| compound | space group | system | theory | remark | result |
|---|---|---|---|---|---|
| Nb3Ga2/AlGaSb2(110) | - | - | ML-r2SCAN with HSE06 band edges | this method failed a lab check | electron barrier 0.40 eV |
| zinc-blende ZnTe(110) contacted by D022 NbGa3(001) | - | - | ML-r2SCAN+rVV10 with HSE06 band edges | this method failed a lab check | electron barrier 1.08 eV |
| glassy GeLaOxNy (Ge:La = 61:39, O:N = 52:48) | - | - | ML-r2SCAN+rVV10 | a learned potential made the glass | formation energy -1.76 eV/atom |
| monolayer MoSSe (Se side down) on Ni(111) | - | - | ML-r2SCAN+rVV10 | - | unrelaxed work of separation 1.20 J/m² |
| rhombohedral Ti5HfB4N4 | R-3m | - | ML-r²SCAN | - | bulk modulus 280 GPa |
| MgPd/GaAs(001) | - | - | ML-r2SCAN with HSE06 band edges | this method failed a lab check | electron barrier 0.59 eV |
| La2Sn5 on Si(110), with segregated Sb | - | - | ML-r2SCAN with HSE06 band edges | this method failed a lab check | electron barrier 0.50 eV |
| TiAl-terminated antiperovskite-type Ti3AlC(001)/Tl(0001) interface | - | - | ML-r2SCAN+rVV10 | this method failed a lab check | work of separation 1.49 J/m² |
| face-centered cubic zinc | - | isolated V solute atom | ML-r²SCAN | - | heat of solution from its element 0.21 eV |
| amorphous SiO2/HfO2 stack with an oxide layer whose cations are 50% tin and 50% germanium | - | - | ML-r²SCAN | a learned potential made the glass; this method failed a lab check; the HfO2 is largely crystalline | threshold shift -0.059 V |
| monoclinic Pd7PaBa2P3 | P21/m | - | ML-r²SCAN | - | phonon-limited resistivity at 300 K 83 μΩ cm |
| orthorhombic HgHfRuSe4 | Imma | migration of the Ru vacancy, path: the easiest | ML-r2SCAN on a learned potential's paths | - | migration barrier 2.09 eV |